| Compound | Space group | System | Theory | Remark | Result |
|---|---|---|---|---|---|
| Hf1 Mg6 O8 | Fm-3m | O vacancy defect, under the most favorable growth conditions for the defect | ML-r2SCAN with HSE06 band edges | further charges may be stable | defect formation energy with E_F halfway between the VBM and CBM 0.76 eV |
| Al1 V3 Y2 | P-3m1 | (01-11)-oriented surface | ML-r2SCAN meta-GGA | - | specific surface energy 1.40 J/m² |
| Al1 Ga2 Pd6 Rh2 | P-3 | - | ML-r2SCAN, quasi-harmonic to first order | - | average linear CTE at 300 K (r2SCAN) 11.9 ppm/°C |
| Mn1 S6 Zr3 | Cmc21 | - | ML-r2SCAN meta-GGA | - | Drude plasma frequency 1.52 eV |
| In0.8125Al0.1875Sb/In0.5625Al0.3125Ga0.125Sb on In0.9375Ga0.0625Sb(001) | - | - | ML-HSE06 with spin–orbit coupling | this method failed a lab check | band offset VBM(first layer) − VBM(second layer) -0.02 eV |
| lanthanum (La) | P63/mmc | dilute Sb impurity | ML-r2SCAN meta-GGA | - | enthalpy of dissolution of the solute from its elemental form -2.39 eV |
| tin (Sn) | Fd-3m | dilute Ru impurity | ML-r2SCAN meta-GGA | - | enthalpy of dissolution of the solute from its elemental form 2.07 eV |
| Bi1 In2 K2 Sb1 | C2/m | - | ML-r2SCAN+rVV10 | - | predicted energy gap 0.00 eV |
| Ni2 Pt1 Sc1 | Cmcm | (0 1 0)-oriented surface | ML-r2SCAN meta-GGA | - | work function φ 4.52 eV |
| film of R-3m PtTe(0001) on P-3m1 BaMg2Sb2(10-11) | - | - | ML-r2SCAN+rVV10 with HSE06 band edges | this method failed a lab check | n-SBH 1.14 eV |
| junction between AlP0.5As0.5 and In0.4375Ga0.5625As0.1875Sb0.8125 grown on In0.5625Al0.4375P(001) | - | - | ML-HSE06 with spin–orbit coupling | this method failed a lab check | band offset CBM(second layer) − CBM(first layer) 0.05 eV |
| Ba6 O10 Sc1 Te2 Y3 | P21 | - | ML-r2SCAN meta-GGA | - | r2SCAN-calculated ε_inf 4.54 |
| junction between LaScO3 and Na0.5K0.5SbO3 grown on Sr0.5Ca0.5ZrO3(001) | - | - | an ML model of a dielectric-dependent hybrid with spin–orbit coupling | this method failed a lab check | band offset CBM(second layer) − CBM(first layer) -4.04 eV |
| Bi1 O7 Ti8 | Cmmm | (1 1 0)-oriented surface | ML-r2SCAN meta-GGA | - | specific surface energy 1.00 J/m² |
| Ge1 In1 Pt1 | Cmce | - | ML-r2SCAN meta-GGA | - | predicted energy gap 0.00 eV |
| strontium selenide (SrSe) | Fm-3m | K on the Sr site | ML-r2SCAN+rVV10 with HSE06 band edges | further charges may be stable | charge-state transition level (0/-1) referenced to the VBM 0.34 eV |
| CaGa2N2 | R-3m | - | ML-r2SCAN meta-GGA | - | effective mass of a hole (m*_h) 0.35 m0 |
| amorphous Si0.47B0.41P0.12O1.855 | - | - | ML-r2SCAN+rVV10 | a learned potential made the glass | gravimetric density 2.12 g/cc |
| Ag4 P3 Ti1 Y2 | P-4m2 | - | ML-r2SCAN meta-GGA | - | E_form -0.65 eV per atom |
| Ba3Y2HoSc3Te12 | Pnma | - | ML-r2SCAN meta-GGA | - | optical dielectric constant 8.3 |
| As3 O10 Sc3 W2 Y8 | P4/mmm | - | ML-r2SCAN meta-GGA | - | Drude plasma frequency 2.53 eV |
| P4/mmm NbIr(101) deposited on R-3m Bi2Te3(0001) | - | - | ML-r2SCAN+rVV10 | this method failed a lab check | ideal work of separation (W_sep) 1.69 J/m² |
| ordered Cs0.5K0.5AlFeH6 | C2 | - | ML-r2SCAN meta-GGA | - | CBM effective mass 1.63 m0 |
| R-3m CuFeO2(01-12) on P63/mmc WSe2(0001) | - | - | ML-r2SCAN+rVV10 | this method failed a lab check | ideal work of separation (W_sep) 0.45 J/m² |
| Al2 Sc1 Ti1 | P4/mmm | - | ML-r2SCAN meta-GGA | without LO-TO splitting | highest Γ-point phonon frequency 330 1/cm |
| Ti4NiBi2Te7 | P-3m1 | - | ML-r2SCAN+rVV10 | - | rigidity modulus 29.8 GPa |
| thorium(IV) nitride (Th3N4) | R3m | temperature: 300 | ML-r2SCAN meta-GGA | - | isotopically pure average lattice thermal conductivity at 300 K (r2SCAN, BTE) 4.6 W/m-K |
| amorphous SiO2/HfO2 with an oxide layer of 50% Al and 50% Ta | - | - | ML-r2SCAN meta-GGA | a learned potential made the glass; this method failed a lab check; the HfO2 is largely crystalline | gate threshold voltage shift 0.065 V |
| Cr2 Tc3 Ti4 | P-3m1 | - | ML-r2SCAN meta-GGA | - | bulk modulus B 170 GPa |
| Ca3 Sn1 Te4 | R-3m | - | ML-r2SCAN+rVV10 | - | effective mass of a hole (m*_h) 0.59 m0 |
| B2 Fe1 Pt6 | P63mc | - | ML-r2SCAN, quasi-harmonic to first order | - | average linear CTE at 300 K (r2SCAN) 9.7 ppm/°C |
| In7 Sn3 | Im-3m | In–Sn exchange defect, charge: 0 | ML-r2SCAN meta-GGA | - | energy required to interchange two atoms on nearby lattice sites 0.09 eV |